Estimates, from a fitted model

For each compound: ML-estimated Debye characteristic temperature [K]; ML-estimated highest phonon frequency [cm⁻¹]; ML-estimated formation enthalpy [eV/atom]
Al₃MnSb₅Sn is 234 298 -0.22
Ni₃Se₁₆Ta₄ is 201 290 -0.64
KPrS₁.₄Se₀.₆ is 261 243 -2.09
O₇Os₂Zn₂ is 476 723 -1.34
BaFe1.09In0.7Se3 is 194 257 -1.17
Ba₀.₈₉Fe₂.₈Ir₁.₂P₁₂ [Im-3] is 575 513 -0.60
ZrP₀.₈₁S₁.₁₉ is 390 394 -1.52
RuSbZr is 277 241 -0.72
HfNi₂Pb is 216 177 -0.40
CuF is 233 282 -1.20
As₆Cu₇Mg₄ is 256 267 -0.32
PtSiY is 303 337 -1.22
YAgAs2 is 280 205 -0.82
YbGe3 is 292 228 -0.45
B₂Ba₃O₁₈Si₆ is 498 1250 -3.22
Na0.38Ca0.62Cu3Ru4O12 is 523 678 -1.23
Re2Ge3Mo3 [I4/mcm] is 365 321 -0.15
Hg0.9Ir0.1 is 88.5 150 0.05
Ge₂LiN is 397 615 -0.25
Co₂GeS₄ is 366 418 -0.52
AgMo₆S₆ is 260 454 -0.62
BeSb₂Sn is 275 500 -0.01
SbTe₃ is 151 166 -0.08
AgAlMg₂Te₄ is 190 316 -0.73